Machine-learning estimates, not calculations

| Formula | Functional | Remark | Interfacial work of separation [J/m²] |
|---|---|---|---|
| P63/mmc Hf(10-10) on Fm-3m HgPo(110) | estimated r2SCAN+rVV10 | - | 2.79 |
| Fm-3m HgPo(100) on I41/amd WB(001) | estimated r2SCAN+rVV10 | - | 1.66 |
| nickel(100)/NbPd₃(101) | estimated r2SCAN+rVV10 | - | 5.05 |
| V₃B₂(100)/chromium(110) | estimated r2SCAN+rVV10 | - | 5.09 |
| SrHg(110)/lanthanum bismuthide (100) | estimated r2SCAN+rVV10 | - | 1 |
| potassium(110)/ditungsten boride (101) | estimated r2SCAN+rVV10 | - | 1.18 |
| Cmcm CaAg(010) on P-1 In4Sn3O12(001) | estimated r2SCAN+rVV10 | this method failed a lab check: work of separation | 2.83 |
| Pnma TiSi(001) on I4/mcm RbN3(100) | estimated r2SCAN+rVV10 | this method failed a lab check: work of separation | 1.14 |
| NbAu₂(101̄0)/tellurium trioxide (011̄2) | estimated r2SCAN+rVV10 | this method failed a lab check: work of separation | 7.06 |
| palladium(111)/BaNbO₃(110) | estimated r2SCAN+rVV10 | - | 1.99 |
| P6/mmm BaAg5(10-10) on Pbcn AlTaO4(010) | estimated r2SCAN+rVV10 | this method failed a lab check: work of separation | 1.18 |
| Zr(0001) on Ta2Si(101) (CuAl2 structure) | estimated r2SCAN+rVV10 | this method has passed no lab check, and failed one on pairs that react | 4.09 |